Approximate values: calculated results with some random noise added.

In approximate r2SCAN (VASP, relaxed), the shift of the electron barrier associated with As for Ge in the film (site 1, with 3 Ti, 1 Ge and 1 Si as neighbours) at a contact of amorphous Ti0.50(Si,Ge)0.50 on Si0.5Ge0.5, sample 16 is about 0.1 eV.
System: the Al$_{0.125}$Ga$_{0.875}$As$_{0.625}$P$_{0.375}$/GaP heterojunction, pseudomorphic on GaP(001); functional: approximate HSE06+SOC; electron barrier from the first layer into the second: 0.2 eV.
The top of the highest hop in which the guest moves for migration of the B$_\text{C}$–V$_\text{C}$ pair in diamond-cubic C (doubly negative, unpaired electrons: 1), according to approximate r2SCAN meta-GGA, is 0.90 eV.
The approximate r2SCAN (Ansatz, on a learned potential's structure, grain ang: 15, mesh ang: 32, relaxed ang: 10) value of the segregation energy per defect for a Σ11(113) Rh grain boundary with Si segregated to interstitial site 1 is -0.39 eV.
Modelling the CdTe/CdMgTe (50% Cd) heterojunction, pseudomorphic on CdTe(001) with approximate HSE06+SOC, one finds that the electron barrier from the first layer into the second is about 0.6 eV.
Turning to the bromine interstitial defect at the interface formed by Si$_{0.75}$Ge$_{0.25}$ on the (001) face of silicon (areal density 1.69 × 10¹⁴ cm⁻²) (remark: the alloy is an ordered stand-in), the approximate r2SCAN meta-GGA energy relative to the main interface site (as an interstitial, in the interior of Si) amounts to about 0.2 eV.
Evaluating the binding energy (positive if they attract) (between neutral defects) for a H$_\text{i}$-V$_\text{Mg}$ pair in cubic MgO (Fm$\bar{3}$m) with approximate HSE06 hybrid DFT gives 7.3 eV.
In this work, the segregation energy at the deepest site for Mg dissolved in Ti at 900 K at the approximate r2SCAN meta-GGA level is -0.35 eV.
The approximate HSE06+SOC hole barrier from the first layer into the second for the AlGaAs (87.5% Al)/AlGaAs (37.5% Al) heterojunction, pseudomorphic on GaAs(001) is about 0.0 eV.
The value we adopt for the approximate HSE06 hybrid DFT transition level below conduction band (+2/+1) of a V$_\text{O}$-Ti$_\text{Hf}$ pair in polar orthorhombic HfO$_2$ (Pca2$_1$) is 2.8 eV.
